Estimates from a network trained on simulations for real and hypothetical materials (not calculations):

amorphous Al₄₂Te₃₆In₂₂ / ML-r2SCAN+rVV10 (remark: a learned potential made the glass) / density: 4.8 g/cm³
amorphous Si₀.₆₈Al₀.₃₂O₀.₇₃₆N₀.₇₃₆ / ML-r2SCAN+rVV10 (remark: a learned potential made the glass) / density: 2.9 g/cm³
amorphous Si96Co4 oxynitride with 76% N / ML-r2SCAN+rVV10 (remark: a learned potential made the glass) / density: 3.0 g/cm³
amorphous In₃₉Se₃₁Te₃₀ / ML-r2SCAN+rVV10 (remark: a learned potential made the glass) / density: 5.6 g/cm³
Fe₉₃Ta₇ glass / ML-DFT-r2SCAN (remark: a learned potential made the glass) / density: 8.6 g/cm³
W₄₉Fe₄₂Y₉ glass / ML-DFT-r2SCAN (remark: a learned potential made the glass) / density: 13.1 g/cm³
amorphous Si₀.₇₇Sr₀.₂₃O₀.₇₀₈N₀.₇₀₈ / ML-r2SCAN+rVV10 (remark: a learned potential made the glass) / density: 3.2 g/cm³
amorphous 46.1ZnO-21.2Ga₂O₃-21.8SiO₂-10.9GeO₂ (mol%) / ML-r2SCAN+rVV10 (remark: a learned potential made the glass) / density: 4.6 g/cm³
amorphous 51.3ZnO-29.3GeO₂-14.7ZrO₂-4.7Ga₂O₃ (mol%) / ML-r2SCAN+rVV10 (remark: a learned potential made the glass) / density: 5.1 g/cm³
amorphous Ta52Al24Nb24 oxide / ML-r2SCAN+rVV10 (remark: a learned potential made the glass) / density: 5.9 g/cm³
amorphous Sb₂₂Ag₁₅Ge₁₀Te₅₃ / ML-r2SCAN+rVV10 (remark: a learned potential made the glass) / density: 6.2 g/cm³
amorphous Si₀.₅₈P₀.₃₅Ge₀.₀₇O₁.₄₅N₀.₄₈₃ / ML-r2SCAN+rVV10 (remark: a learned potential made the glass) / density: 2.7 g/cm³
amorphous Ge₅₁Se₄₄Te₅ / ML-r2SCAN+rVV10 (remark: a learned potential made the glass) / density: 4.9 g/cm³
amorphous 88.3TiO₂-11.7La₂O₃ (mol%) / ML-r2SCAN+rVV10 (remark: a learned potential made the glass) / density: 4.6 g/cm³
amorphous Ti44N33Zr23 oxide / ML-r2SCAN+rVV10 (remark: a learned potential made the glass) / density: 4.2 g/cm³
amorphous Ge41La23Hf23Te13 oxide / ML-r2SCAN+rVV10 (remark: a learned potential made the glass) / density: 6.0 g/cm³